# ML estimates for materials that may not exist (not calculations)

ML-r²SCAN+rVV10 with HSE06 band edges run on Sn(100) on an YVO4(100) substrate finished: electron barrier = 0.29 eV
ML-r²SCAN run on AlCrB4 (space group No. 71), Al_Cr–Cr_Al double antisite, charge: 0 finished: energy to exchange two nearby atoms = 1.51 eV
ML-r²SCAN run on In (space group No. 141), Ga at infinite dilution finished: heat of solution from its element = 0.37 eV
ML-r²SCAN+rVV10 run on ML ZrNCl contacted by As(0001) finished: unrelaxed work of separation = 0.22 J/m²
an ML model of a dielectric-dependent hybrid + SOC run on junction between β-(AlxGa1−x)2O3 (x = 0.125) and β-AlxIn1−xGaO3 (x = 0.5), strained to β-Al0.5Ga1.5O3 (010) (remark: this method failed a lab check) finished: hole barrier from the first layer into the second = -0.23 eV
ML-r²SCAN+rVV10 run on CuGaTe2(110)/AlF3(0001) interface (remark: this method failed a lab check) finished: work of separation = 0.49 J/m²
ML-r²SCAN+rVV10 with HSE06 band edges run on InCd3Se4Br (space group No. 140), indium vacancy defect, in the growth that favours it most (remark: further charges may be stable) finished: formation energy with Fermi level in mid gap = 2.18 eV
ML-r²SCAN run on amorphous SiO2/HfO2 interface modified by an oxide layer of 75 at.% In and 25 at.% W on a cation basis (remark: a learned potential made the glass; this method failed a lab check; the HfO2 is largely crystalline) finished: threshold shift = -0.166 V
ML-r²SCAN run on La6Ru2Rh (space group C2/m) finished: estimated band gap = 0.00 eV
ML-r²SCAN+rVV10 with HSE06 band edges run on NiAl(110) on a NaF(001) substrate finished: electron barrier = 3.32 eV
ML-HSE06 + SOC run on GaAs/In0.5Al0.25Ga0.25As on In0.375Al0.625As(001) (remark: this method failed a lab check) finished: hole barrier from the first layer into the second = 0.23 eV
ML-r²SCAN run on Pb2MoTi5 (space group No. 115) finished: formation energy = -0.10 eV/atom
ML-r²SCAN run on Mn3FeSi3Ni2Ir3 (space group No. 156) finished: estimated band gap = 0.00 eV
ML-r²SCAN run on amorphous Ta44La39Sc17 oxide (remark: a learned potential made the glass) finished: formation energy = -3.31 eV/atom
ML-r²SCAN+rVV10 run on P63/mcm Nb5N6(0001) on P4/mmm PdHg(110) (remark: this method failed a lab check) finished: work of separation = 2.05 J/m²
ML-r²SCAN+rVV10 with HSE06 band edges run on Al3Sc(111) on LaAlO3(11−20) (rhombohedral perovskite structure) finished: electron barrier = 1.13 eV
ML-B3LYP run on Pd12Zr12O47S (space group No. 38) finished: estimated band gap = 2.13 eV
ML-r²SCAN+rVV10 run on germanium tantalum hafnium oxide glass (Ge0.42Ta0.31Hf0.27O2.155) (remark: a learned potential made the glass) finished: density = 6.40 g/cm³
ML-r²SCAN run on W4Os6Al5Ta5 (space group No. 123) finished: plasma frequency = 3.20 eV
ML-r²SCAN run on Au6PdHf2 (space group No. 12) finished: formation energy = -0.49 eV/atom
ML-BEEF-vdW, on RPBE's structures run on TiAg (space group No. 221), (310)-oriented surface finished: adsorption energy of CO by BEEF-vdW = -2.42 eV
ML-r²SCAN+rVV10 with HSE06 band edges run on BeZnTe2 (space group No. 31), iodine replacing tellurium, in the growth that favours it most (remark: further charges may be stable) finished: formation energy with Fermi level in mid gap = 1.37 eV
ML-HSE06 run on GaAsO4 (space group No. 146), oxygen self-interstitial (remark: further charges may be stable) finished: transition level above valence band (+1/0) = 1.71 eV
ML-r²SCAN+rVV10 run on In(101) on a MoSi2(110) substrate (remark: this method failed a lab check) finished: work of separation = 1.75 J/m²